Machine-learning estimates, not calculations

We ran ML-predicted r2SCAN+rVV10 on P-3m1 Ni2In3(0001) on Fd-3m SrPd2(111) and found that its W_sep is 2.24 J/m^2.
When antiperovskite Ti3InN(111) deposited on rhombohedral RbDyO2(0001) is calculated with ML-predicted r2SCAN+rVV10 (remark: this method failed a lab check: work of separation), the W_sep is 0.48 J/m^2.